# Neural-network predictions for possibly hypothetical materials

ML-r2SCAN+rVV10 with HSE06 band edges run on CaO(110)–CuZn(110) interface finished: electron barrier = 2.11 eV
ML-r2SCAN+rVV10 run on W5Si3(110) [I4/mcm] on Ca2ZnN2(001) [I4/mmm] (remark: this method failed a lab check) finished: work of separation = 2.13 J/m²
ML-r2SCAN run on monoclinic PtScF7 (space group P21/c) finished: electron effective mass = 3.7 electron masses
ML-r2SCAN with HSE06's shift run on a-Si0.66Sr0.19B0.15O1.74 (remark: a learned potential made the glass; this method failed a lab check) finished: predicted Tauc gap = 6.72 eV